| Compound | Theory | Electron barrier height [eV] |
|---|---|---|
| Ta(110) on CaTiO₃(001) | ML-r2SCAN+rVV10 with HSE06 band edges | -0.01 |
| Al₃Sc(111) on Cu₂O(111) | ML-r2SCAN+rVV10 with HSE06 band edges | 0.80 |
| Co(0001) on ThO₂(110) | ML-r2SCAN+rVV10 with HSE06 band edges | 2.95 |
| Au(001) on Li₂O(110) | ML-r2SCAN+rVV10 with HSE06 band edges | 4.20 |
| Pt(001) on SrMoO4(001) (scheelite structure) | ML-r2SCAN+rVV10 with HSE06 band edges | 1.60 |
| Cu(111) on Li₂O(111) | ML-r2SCAN+rVV10 with HSE06 band edges | 5.14 |
| Pd(001) on ScN(001) | ML-r2SCAN+rVV10 with HSE06 band edges | 0.22 |
| Ag(111) on YAlO₃(100) | ML-r2SCAN+rVV10 with HSE06 band edges | 3.37 |